Calculated results with some random noise added

{"compound": "4H-carborundum", "system": "H_i–Ge_Si complex", "method": "approximate HSE06 hybrid DFT", "trap level Et − Ev (+/-) [eV]": 1.8}